Predictions of a model fitted to DFT for possibly hypothetical materials:

- Nd₅Ni₁₉B₆ (space group P6/mmm): ML-DFT (r2SCAN) volume-specific absorption cross-section σ_abs/V of a small sphere in H₂O (700–1350 nm) 4.32 μm²/μm³
- barium thioaluminate (BaAl₂S₄) (space group Fddd): ML-DFT (r2SCAN) hole effective mass along [001] 2.09 mₑ
- Ag2ZnGeS4 (space group I-42m), Ag vacancy: ML-r2SCAN with HSE06 band edges (remark: further charges may be stable) transition level ε(0/−) measured down from the CBM 1.61 eV
- K₂Sr₃Cu₂Sb₂Se₁₀ (space group C2/m): ML-r2SCAN+rVV10 and r2SCAN E_bind of the hole polaron 48 meV
- ZrMn₁₀Si₂ (space group Immm): ML-DFT (r2SCAN) ferromagnetic stabilization energy relative to the lowest competing magnetic order -147 meV per magnetic atom
- MgPd2Ga (space group Pnma): ML-DFT (r2SCAN) universal elastic anisotropy index 1.16
- Rh3RuMg2 (space group P4/mmm): ML-DFT (r2SCAN) ħω_p (intraband, unscreened) 5.46 eV
- CoRhO₄ (space group P2₁/c): ML-r2SCAN+U ω_p,max 1.86 eV
- Ir₃Ni (space group Pm3̄n): ML-DFT (r2SCAN) r.m.s. Fermi speed 3.90 ×10⁵ m/s
- VAu₅Zn₂ (space group I4/mmm): ML-DFT (r2SCAN) single-crystal elastic constant C13 130 GPa
- Mg5Te4Se (space group Imm2), Cu on Mg's site: ML-hybrid DFT (HSE06) (remark: further charges may be stable) transition level ε(0/−) measured down from the CBM 2.02 eV
- MgPtZn₁₁ (space group C2/m): ML-DFT (r2SCAN) volume-specific absorption cross-section σ_abs/V of a small sphere in H₂O (700–1350 nm) 2.35 μm²/μm³
- HfMnZn₂ (space group P4̄m2): ML-DFT (r2SCAN) largest atomic magnetic moment 3.85 Bohr magnetons
- BaAg₂TeSe₄ (space group I222): ML-r2SCAN+rVV10 spectral position of the reflectivity minimum 486 nm
- KAlSi3Ge3S14 (space group P-1): ML-GW (G0W0@r2SCAN) predicted direct band gap 4.39 eV
- In₇Si₂ (space group Imma): ML-DFT (r2SCAN) absorptive part of the interband relative permittivity at 5 eV 2.05